Source of all values: a machine-learned model estimating the named method's output, not calculations or measurements. Some random noise has been added.

For the interfacial segregation energy (energy at the preferred interface site, taking the semiconductor interior as zero) of the La2Ni3/Si(001) interface with Bi occupying one Si site (remark: an idealized interface), ML-predicted r2SCAN yields about -1.97 eV.
The ML-predicted r2SCAN prediction for the segregation energy (energy change on moving the dopant from inside the semiconductor to its most stable interface site) of an interstitial Nb atom at the interface that Si(001) forms with Gd (remark: an idealized interface) is about -1.58 eV.
In the ML-predicted r2SCAN description of Mo at an interstitial site at the buried interface of Sn-covered SiGe(110) (remark: an idealized interface), the bulk-to-interface transfer energy (dopant energy at the best interface site minus that in the semiconductor) is -0.9 eV.
The ML-predicted r2SCAN result for the dopant segregation energy (best interface site relative to the semiconductor interior, negative if the interface is preferred) of an extra Cr atom between lattice sites at the Ge(001) face beneath a layer of NiSi2 (remark: an idealized interface) is about -3.5 eV.
Density functional theory with ML-predicted r2SCAN puts the bulk-to-interface transfer energy (dopant energy at the best interface site minus that in the semiconductor) for the amorphous Al0.6Hf0.4O1.7/SiGe(001) heterointerface hosting substitutional Ga (remark: an idealized interface; a learned potential made the glass) at 0.28 eV.
Using ML-predicted r2SCAN, we find that the interface segregation energy (referenced to the dopant inside the semiconductor, negative if the best interface site attracts it) for the amorphous Hf0.7Al0.3O1.59N0.18/SiGe(001) interface with N occupying one Si site (remark: an idealized interface; a learned potential made the glass) is -1.6 eV.
ML-predicted r2SCAN minimum segregation energy (interface minus semiconductor interior, at the most favourable site) for an interstitial H atom at the SiGe(110) face beneath a layer of VGe2 (remark: an idealized interface): -1.2 eV.
Turning to a substitutional Ga atom sitting between the amorphous Al0.9Mg0.1O1.45 film and the SiGe(001) surface (remark: an idealized interface; a learned potential made the glass), the ML-predicted r2SCAN dopant segregation energy amounts to 0.0 eV.
When a single Mn interstitial at the interface of Sb on Si(110) (remark: an idealized interface) is treated with ML-predicted r2SCAN, the interface segregation energy (lowest-energy interface site minus semiconductor bulk site) is -0.2 eV.
The segregation energy (best interface site versus semiconductor bulk, negative values favour pile-up) for substitutional Ga at the Si(111) face beneath a layer of Li (bcc) (remark: an idealized interface), according to ML-predicted r2SCAN, is about -0.9 eV.
Estimated segregation energy per dopant atom for the C-on-Si substitution at the interface of Si(110) with an overlayer of Zr5Te4 (remark: an idealized interface) (ML-predicted r2SCAN): -1.8 eV.
This section concerns Sb substituting for Si at the interface between Zr2Si and Si(111) (remark: an idealized interface), whose segregation energy (negative when the best interface site is more stable than a site inside the semiconductor) in ML-predicted r2SCAN is about -0.66 eV.
The ML-predicted r2SCAN prediction for the interfacial dopant segregation energy of substitutional Si in the interfacial region of Zr3Si2/Ge(110) (remark: an idealized interface) is -0.15 eV.
The short answer is that the ML-predicted r2SCAN dopant segregation energy (positive if the dopant prefers the semiconductor interior to every interface site) for amorphous SiO1.22N0.52 on Si(001) with one Pd atom in an interstitial position at the interface (remark: an idealized interface; a learned potential made the glass) is about 0.0 eV.
In this work, the segregation energy (negative when the best interface site is more stable than a site inside the semiconductor) for an interface between amorphous Ta0.7Ga0.3O2.2 and Si(001) containing substitutional Sn (remark: an idealized interface; a learned potential made the glass) at the ML-predicted r2SCAN level is 0.0 eV.
The ML-predicted r2SCAN value of the segregation energy (best interface site versus semiconductor bulk, negative values favour pile-up) for the Ge_Si substitutional defect at the interface between Cu (fcc) and Si(111) (remark: an idealized interface) is -0.13 eV.
